# Approximate values from a learned model for real and hypothetical materials (not first-principles results)

Q: What does ML-DFT (r2SCAN) give for TaHf in contact with a-Al$_2$O$_3$ (remark: a learned potential made the glass; this method failed a lab check)?
A: The effective work function is 3.70 eV.

Q: What does ML-r2SCAN+rVV10 give for intermetallic ScMg$_5$Ga$_2$ (space group Immm)?
A: The bulk modulus is 53 GPa.

Q: What does ML-hybrid DFT (HSE06) give for Y2CrWO8 (space group Cmmm)?
A: The predicted band gap is 2.14 eV.

Task: estimate the ML-DFT (r2SCAN) result for Cl in the Ta matrix (T = 550 K).
Answer: free energy of segregation to grain boundaries -1.94 eV

Task: estimate the ML-r2SCAN+rVV10 result for amorphous Al$_{33.9}$Hf$_9$O$_{33.7}$N$_{23.4}$ (remark: a learned potential made the glass).
Answer: Young's modulus 180 GPa

Q: What does ML-DFT (r2SCAN) give for TiV$_3$Ni$_6$Ge$_2$Mo$_4$ (space group Pmm2)?
A: The bulk modulus is 230 GPa.

Q: What does ML-r2SCAN+rVV10 give for the monolayer SnO/Au(110) interface?
A: The unrelaxed work of separation is 1.25 J/m².

Q: What does ML-DFT (r2SCAN) give for In and Ge on each other's sites in LuInGe (space group I41md) (charge: 0)?
A: The energy to exchange two nearby atoms is 0.58 eV.